Estimated by a model fitted to DFT

Compound  Theory  Remark  Ideal work of separation [J/m²]
film of Ni3B (001) (Pnma) on Ar (100) (Fm-3m)  estimated r2SCAN+rVV10  this method failed a lab check: work of separation  0.2
film of TiSi2 (001) (Fddd) on HfB2 (10-11) (P6/mmm)  estimated r2SCAN+rVV10  -  3.27
CuAu(101) on LaOBr(001) (matlockite structure)  estimated r2SCAN+rVV10  this method failed a lab check: a work of adhesion's change between two substrates  0.41
film of Pa (101) (I4/mmm) on Ge (111) (Fd-3m)  estimated r2SCAN+rVV10  this method failed a lab check: work of separation  2.59
film of La2O2S (01-11) (P-3m1) on Sr2ZnN2 (001) (I4/mmm)  estimated r2SCAN+rVV10  -  0.86
film of Mg2GeO4 (111) (Fd-3m) on Ba4Ta2O9 (0001) (P63/m)  estimated r2SCAN+rVV10  -  1.65
film of Mg (0001) (P63/mmc) on MgV2O6 (001) (C2/m)  estimated r2SCAN+rVV10  this method failed a lab check: work of separation  1.2
film of Cu2SnTe3 (010) (Imm2) on Pb2OClF (111) (Cmme)  estimated r2SCAN+rVV10  this method failed a lab check: work of separation  0.36
film of Ni3N (0001) (P6322) on NbB2 (0001) (P6/mmm)  estimated r2SCAN+rVV10  -  5.42
film of Ti8C5 (01-12) (R-3m) on PdSi (101) (Pnma)  estimated r2SCAN+rVV10  -  2.94
film of Zr3Te (110) (I-4) on NdHg (100) (Pm-3m)  estimated r2SCAN+rVV10  -  3.01
film of ScS (100) (Fm-3m) on SrZnF4 (001) (I41/a)  estimated r2SCAN+rVV10  this method failed a lab check: work of separation  1.22
C2/m SrBi2O4(100) on I-42d CuAlTe2(110)  estimated r2SCAN+rVV10  -  0.88
film of NbSe2 (0001) (P63/mmc) on Co2MnGe (111) (Fm-3m)  estimated r2SCAN+rVV10  -  2
Fd-3m LaRu2(111) on Pm-3m TbMg(111)  estimated r2SCAN+rVV10  -  2.97
film of ZrO2 (001) (P42/nmc) on BeS (110) (F-43m)  estimated r2SCAN+rVV10  -  0.76